Estimates from a network trained on simulations for real and hypothetical materials (not first-principles results):

At the ML-r2SCAN with spin–orbit coupling level, tetragonal RbPaSeS2 [P4/mmm, tetragonal] shows a valence spin splitting of 0.00 meV. At the ML-r2SCAN with spin–orbit coupling level, trigonal Sr3CaPa2O9 [P-3m1, trigonal] shows a valence spin splitting of 0.00 meV.